Learned estimates of DFT results for known or invented materials (not first-principles results)

| crystal | space group | functional | bulk modulus B_0 [GPa] |
|---|---|---|---|
| Cu8Sc10TiV | P4mm | ML-DFT-r2SCAN | 88 |